Wherever a method is named below, the value is a machine-learned estimate of what it would give, not a calculation or measurement. Some random noise has been added.

The ML-estimated HSE06 hybrid DFT result for the binding energy (positive if they attract) (between neutral defects) of Sb on Si's site next to W on Si's site in zinc-blende SiGe (F-43m, an ordered alloy) is 1.3 eV.
ML-estimated HSE06 hybrid DFT puts the E$_b$ (neutral defects, isolated defects minus complex) for the Bi–Sc complex ($\mathrm{Bi_{Si}}$–$\mathrm{Sc_{i}}$) in zinc-blende Si$_{0.5}$Ge$_{0.5}$ (alloy with ordered site occupancy) at 0.27 eV.
For the beryllium–oxygen complex (Be_{Ge}–O_{i}) in diamond-cubic Ge (Fd-3m), the binding energy (positive if they attract) (between neutral defects) at the ML-estimated HSE06 hybrid DFT level of theory is 1.3 eV.
Density functional theory with ML-estimated HSE06 hybrid DFT puts the binding energy (positive if they attract) (between neutral defects) for the complex formed by a scandium-on-silicon substitution and a carbon-on-silicon substitution in zinc-blende Si$_{0.5}$Ge$_{0.5}$ (ordered arrangement of the alloy atoms) at 0.0 eV.
With the ML-estimated HSE06 hybrid DFT functional, the stepwise interstitial binding energy for the Cr_i defect attached to the Bi3V cluster in Ge (remark: all defects neutral) works out to about 1.3 eV.
We consider the W_Si–Ni_i center in Si, for which the ML-estimated HSE06 hybrid DFT binding energy of the complex for neutral pair from neutral constituents (positive = bound) is about 3.3 eV.
